Formula; Symmetry; Functional; Phonon contribution to the Helmholtz free energy (T = 1000 K) [meV atom⁻¹]
NaTb2InSn2Te7; P21; ML-r2SCAN+rVV10; -548
KNaZrSe3; C2/c; ML-r2SCAN+rVV10; -461
Rb2S; Fm-3m; ML-r2SCAN+rVV10; -534
Gd-Co-Pd compound GdCo₆Pd₇; R3; ML-DFT-r2SCAN; -423